{"formula": "ordered Ba1.2Sr1.8SeO6", "sg": "P2_1/c, no. 14", "xc": "ML-r2SCAN+rVV10", "spin-orbit-corrected cohesive energy E_coh [eV atom⁻¹]": 4.97}